Approximate values from a learned model for real and hypothetical materials (not calculations).

ML-r2SCAN+rVV10 run on SbO(BF4) (space group P2_1, #4) finished: mean atomic volume = 13.5 Å^3/atom
ML-r2SCAN run on SiB4As3 (space group I-42m, #121), neutral B vacancy (V(B)), B-rich finished: ΔEf without atomic relaxation = 2.23 eV